SrCaCu2Sn2 (space group P21/m) was studied in ML-DFT (r2SCAN), where its dip reflectivity R_dip equals 39.3 %.
Bi2Se2Te (space group R3m) was studied in ML-r2SCAN+rVV10 and r2SCAN, where its hole polaron coupling constant (Froehlich alpha) equals 0.66.
CuLa3Au4 (space group I4/mmm) was studied in ML-DFT (r2SCAN), where its bulk modulus equals 76 GPa.
BaLaAgS3 (space group P21/m) (300 K) was studied in ML-DFT (r2SCAN), where its Wigner coherence term as a percentage of total κ_L equals 9.7.
a-Si–Al–O–N (37 at.% Si, 3.7 at.% Al, 19 at.% O and 40.3 at.% N) was studied in ML-r2SCAN+rVV10 (remark: a learned potential made the glass), where its ⟨CN_cation⟩ equals 4.02.
Rb2TiBr4F2 (space group I4/mmm) was studied in ML-r2SCAN + SOC, where its conduction-band spin splitting equals 0.0 meV.
Within ML-DFT (r2SCAN), Mg4NiGe (space group P-31m) is found to have a reflectance at 633 nm of 57.0 %.
Y2Zr2O5S2 (space group I4/mmm) was studied in ML-r2SCAN + SOC, where its k-linear conduction-band spin-splitting coefficient equals 0.0000 eV Å.
Within ML-r2SCAN+U, MnP2O7 (space group P63/m) is found to have a magnetization of 0.160 T.
Within ML-r2SCAN+rVV10, Ca2Y2MgBi4Pt3 (space group C2/m) is found to have a reflectance at 550 nm of 47.4 %.
BaSnGe2O6 (space group Cmcm) was studied in ML-DFT (r2SCAN), where its e⁻ polaron eff. mass equals 1.34 m_0.
BaThP2SeS7 (space group P42/mbc) was studied in ML-r2SCAN+rVV10, where its S-wave velocity V_S equals 1.99 km s⁻¹.
cubic KAlO2 was studied in ML-r2SCAN + SOC, where its spin splitting ΔE_VB equals 0.00 meV.
SrCdCuO3 (space group C2/m) was studied in ML-r2SCAN and HSE06, where its ε_ionic equals 8.3.
Within ML-r2SCAN + SOC, ordered ZrSe2.5S0.5 (space group Pm) is found to have a spin splitting ΔE_VB of 0.24 meV.
CaRu2B (space group P6222) was studied in ML-DFT (r2SCAN), where its reflectance at 450 nm equals 52.6 %.